Neural-network predictions for materials that may not exist (not simulated directly)

Task: estimate the ML-HSE06 + spin-orbit coupling result for In0.3125Ga0.6875N/Cd0.125Zn0.875O on In0.1875Al0.8125N(0001) (remark: this method failed a lab check).
Answer: valence-band offset (In0.3125Ga0.6875N minus Cd0.125Zn0.875O) 0.17 eV